Surrogate-model predictions

With surrogate HSE06, we obtain for Cu substituting for Ga paired with Mg in place of one Ga atom in beta-Ga2O3 (C2/m) (remark: shallow levels aren't counted) a (-1/-2) level measured from the valence band maximum of 2.12 eV.

Calculations on a C_La substitution next to substitutional C on the O sublattice in hexagonal La2O3 (P-3m1) with estimated HSE06 (remark: shallow levels aren't counted) yield a position of the -1/-3 level above the VBM of 4.21 eV.

With ML-predicted HSE06, we obtain for Nb interstitial, q = +3 in Al2O3 (θ-phase) a diffusion barrier of 1.58 eV.

With ML-estimated HSE06, we obtain for the first-neighbour pair formed by the Zr_i defect and Na at a site normally held by Zr in HfZrO4 (Pc) (an ordered alloy) (remark: shallow levels aren't counted) a +3/+1 level, VBM-referenced of 0.86 eV.

Calculations on the Li_Hf-Zr_Hf pair in monoclinic HfO2 (P21/c) with ML-HSE06 yield a pair binding energy at total charge 0 of 0.06 eV.

Calculations on Be on Si's site next to vanadium (V, which isn't a vacancy) on Si's site in 4H-SiC (P63mc) with ML-estimated HSE06 (remark: shallow levels aren't counted) yield a (3−/2−) CTL above the VBM of 3.12 eV.

Calculations on Ga in place of one O atom next to interstitial K in tetragonal GeO2 with surrogate HSE06 (remark: shallow levels aren't counted) yield a +4/+2 charge-state transition energy above the VBM of 1.47 eV.

Calculations on a complex of N on the Si site and a Sn atom occupying a Si site in β-Si3N4 (P63/m) with ML-predicted HSE06 (remark: shallow levels aren't counted) yield a depth of the -3/-5 level below the CBM of 0.83 eV.

With ML-predicted HSE06, we obtain for a complex of a Se_P substitution and an extra, interstitial F atom in zinc-blende InP a binding energy (positive if they attract) (Fermi level at the conduction band's bottom) of 0.43 eV.

Calculations on N substituting for O next to substitutional Ti on the Ce sublattice in fluorite CeO2 with ML-estimated HSE06 yield a fixed-charge binding energy (q = -2) of 0.2 eV.

Calculations on Mg at a Ca site next to Mg in place of one Ca atom in fluorite CaF2 with estimated HSE06 (remark: shallow levels aren't counted) yield a transition level for -1/-2 relative to the VBM of 9.36 eV.

Calculations on S atom at an interstitial site in the 0 charge state in GaP (F-43m) (zinc-blende) with surrogate r2SCAN yield a kinetic barrier to long-range diffusion of 0.93 eV.

With ML-estimated HSE06, we obtain for As replacing a Ge atom paired with a P_Ge substitution in zinc-blende SiGe (an ordered alloy) a binding energy (positive if they attract) (between neutral defects) of 0.02 eV.

With surrogate HSE06, we obtain for As in interstitial configuration in charge state +5 in ZrSiO4 (I41/amd) (zircon-type) an energy barrier for diffusion (excluding formation) of 1.44 eV.

With estimated HSE06, we obtain for a nearest-neighbor pair of S replacing an O atom and Nb at a Si site in α-quartz SiO2 a binding energy when E_F lies at the conduction band's bottom of 0.97 eV.

With surrogate HSE06, we obtain for a Cl atom occupying a N site beside substitutional Cl on the N sublattice in orthorhombic Si2N2O (remark: shallow levels aren't counted) a ε(0/-2) referenced to the valence band edge of 5.66 eV.